Estimated by a model fitted to DFT

formula & case & functional & pair binding energy (Cl_O(+1) + Fe_Al(+1) → Cl_O–Fe_Al(+2)) [eV] \\
\hline
α-Al2O3 & iron on the aluminum site beside chlorine at an oxygen site & estimated HSE06 & 0.01 \\